Neural-network predictions for materials that may not exist (not first-principles results):

P4/nmm PrOI(001) on I4/mmm OsAl2(001) | ML-r²SCAN+rVV10 with HSE06 band edges (remark: 4f levels left out) | ΔE$_{v}$ (PrOI relative to OsAl$_{2}$) -2.98 eV
GaGeTe(0001)/SrZn$_{2}$As$_{2}$(0001) | ML-r²SCAN+rVV10 with HSE06 band edges | ΔE$_{v}$ (GaGeTe relative to SrZn$_{2}$As$_{2}$) -0.41 eV
AlN(10$\bar{1}$0)/Sr$_{3}$V$_{2}$O$_{8}$(0001) | ML-r²SCAN+rVV10 with HSE06 band edges | ΔE$_{v}$ (AlN relative to Sr$_{3}$V$_{2}$O$_{8}$) 2.42 eV
RbO(011)/MgF$_{2}$(101) | ML-r²SCAN+rVV10 with HSE06 band edges | ΔE$_{v}$ (RbO relative to MgF$_{2}$) 7.04 eV
P4/nmm NaMgAs(001) on P4/nmm BiOF(001) | ML-r²SCAN+rVV10 with HSE06 band edges | ΔE$_{v}$ (NaMgAs relative to BiOF) 3.65 eV
R-3m NaTmS2(0001) on Cmcm InPO4(010) | ML-r²SCAN+rVV10 with HSE06 band edges (remark: 4f levels left out) | ΔE$_{v}$ (NaTmS$_{2}$ relative to InPO$_{4}$) 3.76 eV
Pmn21 Cu3PSe4(010) on P-3m1 La2O3(0001) | ML-r²SCAN+rVV10 with HSE06 band edges | ΔE$_{v}$ (Cu$_{3}$PSe$_{4}$ relative to La$_{2}$O$_{3}$) 1.69 eV
Cmce BaSiN2(010) on P21/c TaON(100) | ML-r²SCAN+rVV10 with HSE06 band edges | ΔE$_{v}$ (BaSiN$_{2}$ relative to TaON) 2.36 eV
SrN$_{6}$(001)/PbI$_{2}$(0001) [4H polytype] | ML-r²SCAN+rVV10 with HSE06 band edges | ΔE$_{v}$ (SrN$_{6}$ relative to PbI$_{2}$) -0.88 eV
PtAs$_{2}$(110)/GaSb(110) | ML-r²SCAN+rVV10 with HSE06 band edges | ΔE$_{v}$ (PtAs$_{2}$ relative to GaSb) -0.25 eV
Pnma NdGaO3(001) on Pm-3m SrTiO3(110) | ML-r²SCAN+rVV10 with HSE06 band edges (remark: 4f levels left out) | ΔE$_{v}$ (NdGaO$_{3}$ relative to SrTiO$_{3}$) -0.13 eV
CsCl(110)/AlInN$_{2}$(010) [wurtzite (10-10)], lattice match 2 | ML-r²SCAN+rVV10 with HSE06 band edges | ΔE$_{v}$ (CsCl relative to AlInN$_{2}$) -2.25 eV
InGaAs$_{2}$(100) [zincblende (110)]/NaErS$_{2}$(0001) | ML-r²SCAN+rVV10 with HSE06 band edges (remark: 4f levels left out) | ΔE$_{v}$ (InGaAs$_{2}$ relative to NaErS$_{2}$) -0.19 eV
BeTe(110)/BaMg$_{2}$Bi$_{2}$(10$\bar{1}$1), lattice match 3 | ML-r²SCAN+rVV10 with HSE06 band edges | ΔE$_{v}$ (BeTe relative to BaMg$_{2}$Bi$_{2}$) -1.77 eV
LiBr(110)/YScO$_{3}$(001) | ML-r²SCAN+rVV10 with HSE06 band edges | ΔE$_{v}$ (LiBr relative to YScO$_{3}$) -0.60 eV
P-43m Cu3TaTe4(110) on P-3m1 SnSe2(0001) | ML-r²SCAN+rVV10 with HSE06 band edges | ΔE$_{v}$ (Cu$_{3}$TaTe$_{4}$ relative to SnSe$_{2}$) 0.96 eV
CuInS$_{2}$(101)/Ba$_{3}$W$_{2}$O$_{9}$(01$\bar{1}$2) | ML-r²SCAN+rVV10 with HSE06 band edges | ΔE$_{v}$ (CuInS$_{2}$ relative to Ba$_{3}$W$_{2}$O$_{9}$) 2.74 eV
Cc Cu2SiS3(010) on P63mc ZnO(10-10) | ML-r²SCAN+rVV10 with HSE06 band edges | ΔE$_{v}$ (Cu$_{2}$SiS$_{3}$ relative to ZnO) 1.82 eV
F-43m SiGe(110) on P213 RuSi(100) | ML-r²SCAN+rVV10 with HSE06 band edges | ΔE$_{v}$ (SiGe relative to RuSi) 0.02 eV
KTaO$_{3}$(110)/Bi$_{2}$GeTe$_{4}$(0001) | ML-r²SCAN+rVV10 with HSE06 band edges | ΔE$_{v}$ (KTaO$_{3}$ relative to Bi$_{2}$GeTe$_{4}$) -2.54 eV
Cs$_{2}$Se$_{3}$(010)/Cu$_{2}$ZnSnS$_{4}$(001) | ML-r²SCAN+rVV10 with HSE06 band edges | ΔE$_{v}$ (Cs$_{2}$Se$_{3}$ relative to Cu$_{2}$ZnSnS$_{4}$) -0.35 eV
Ge(110)/SrBi$_{2}$O$_{4}$(100) | ML-r²SCAN+rVV10 with HSE06 band edges | ΔE$_{v}$ (Ge relative to SrBi$_{2}$O$_{4}$) 2.62 eV
I41/amd TaBO4(110) on C2/c BiVO4(010) | ML-r²SCAN+rVV10 with HSE06 band edges | ΔE$_{v}$ (TaBO$_{4}$ relative to BiVO$_{4}$) -0.59 eV
MgIn$_{2}$S$_{4}$(100)/Ge(110), lattice match 4 | ML-r²SCAN+rVV10 with HSE06 band edges | ΔE$_{v}$ (MgIn$_{2}$S$_{4}$ relative to Ge) -2.31 eV